Machine-learning estimates, not calculations

ML-estimated r2SCAN+rVV10 predicts that Cr (110) on top of Sr-terminated SrHfO3 (010) (remark: this method failed a lab check: a work of adhesion's change between two substrates) has a work of separation of 1.4 J/m².